- CuZn(110) on MgF2(100) (rutile structure): ML-r²SCAN+rVV10 with HSE06 band edges Schottky barrier Φ_n 2.70 eV
- CuPd(110)/quartz-type GeO2(0001) interface: ML-r²SCAN+rVV10 with HSE06 band edges Schottky barrier Φ_n 0.48 eV
- Cu3Au(111)/BeAl2O4(100) interface: ML-r²SCAN+rVV10 with HSE06 band edges Schottky barrier Φ_n 5.32 eV
- Ir(111)/NaCl(110) interface: ML-r²SCAN+rVV10 with HSE06 band edges Schottky barrier Φ_n 3.23 eV
- In(101) on Na2O(111) (antifluorite structure): ML-r²SCAN+rVV10 with HSE06 band edges Schottky barrier Φ_n 1.45 eV
- Y(0001)/brookite-type TiO2(001) interface: ML-r²SCAN+rVV10 with HSE06 band edges Schottky barrier Φ_n 0.24 eV
- Cr(110) on BaO-ended BaZrO3(001) (cubic perovskite structure): ML-r²SCAN+rVV10 with HSE06 band edges Schottky barrier Φ_n 1.04 eV
- Cu(111)/SrF2(110) interface: ML-r²SCAN+rVV10 with HSE06 band edges Schottky barrier Φ_n 4.25 eV
- Rh(001)/K-ended KMgF3(001) interface: ML-r²SCAN+rVV10 with HSE06 band edges Schottky barrier Φ_n 5.71 eV
- In(101)/BAs(110) interface: ML-r²SCAN+rVV10 with HSE06 band edges Schottky barrier Φ_n 1.55 eV
- Re(0001) on PbF2(110) (fluorite structure): ML-r²SCAN+rVV10 with HSE06 band edges Schottky barrier Φ_n 2.29 eV
- Ir(001) on BaF2(110) (fluorite structure): ML-r²SCAN+rVV10 with HSE06 band edges Schottky barrier Φ_n 4.33 eV
- Pd(001)/rutile-type GeO2(100) interface: ML-r²SCAN+rVV10 with HSE06 band edges Schottky barrier Φ_n 0.01 eV
- Pb(111)/Hf-ended SrHfO3(101) interface: ML-r²SCAN+rVV10 with HSE06 band edges Schottky barrier Φ_n 2.59 eV
- Pt3Sn(111)/polar orthorhombic hafnia-type HfO2(100) interface: ML-r²SCAN+rVV10 with HSE06 band edges Schottky barrier Φ_n 2.35 eV
- TiN(001)/Sr2TiO4(001) interface: ML-r²SCAN+rVV10 with HSE06 band edges Schottky barrier Φ_n -0.11 eV
- La(001)/α-silicon nitride-type Si3N4(10−10) interface: ML-r²SCAN+rVV10 with HSE06 band edges Schottky barrier Φ_n 3.35 eV
- Cu(001)/Bi2O3(−101) interface: ML-r²SCAN+rVV10 with HSE06 band edges Schottky barrier Φ_n 1.40 eV
- CoAl(110)/ZnAl2O4(001) interface: ML-r²SCAN+rVV10 with HSE06 band edges Schottky barrier Φ_n 2.46 eV
- Rh(001) on MgSiN2(100) (β-NaFeO2 structure): ML-r²SCAN+rVV10 with HSE06 band edges Schottky barrier Φ_n 3.45 eV
- Co(0001)/ZrSiO4(100) interface: ML-r²SCAN+rVV10 with HSE06 band edges Schottky barrier Φ_n 2.13 eV
- Cu3Au(111)/Si2N2O(110) interface: ML-r²SCAN+rVV10 with HSE06 band edges Schottky barrier Φ_n 4.34 eV
- W(110)/TeO2(101) interface: ML-r²SCAN+rVV10 with HSE06 band edges Schottky barrier Φ_n 1.86 eV
- Sn(100)/GaPO4(01−12) interface: ML-r²SCAN+rVV10 with HSE06 band edges Schottky barrier Φ_n 2.42 eV
- Pd(111) on GeO2(100) (rutile structure): ML-r²SCAN+rVV10 with HSE06 band edges Schottky barrier Φ_n 0.00 eV
- Tl(0001) on Ta2O5(110) (B-type pentoxide structure): ML-r²SCAN+rVV10 with HSE06 band edges Schottky barrier Φ_n 1.62 eV
- Ta(110)/Ti-ended PbTiO3(100) interface: ML-r²SCAN+rVV10 with HSE06 band edges Schottky barrier Φ_n 0.29 eV
- Ta(110)/Si-ended La2SiO5(010) interface: ML-r²SCAN+rVV10 with HSE06 band edges Schottky barrier Φ_n 1.71 eV
- Ga(010)/ZnWO4(010) interface: ML-r²SCAN+rVV10 with HSE06 band edges Schottky barrier Φ_n 0.47 eV
- TiAl(101)/LaGaO3(120) interface: ML-r²SCAN+rVV10 with HSE06 band edges Schottky barrier Φ_n 1.69 eV
- Pb(001)/ScPO4(100) interface: ML-r²SCAN+rVV10 with HSE06 band edges Schottky barrier Φ_n 1.75 eV
- CuZn(110)/corundum-type In2O3(01−12) interface: ML-r²SCAN+rVV10 with HSE06 band edges Schottky barrier Φ_n -0.12 eV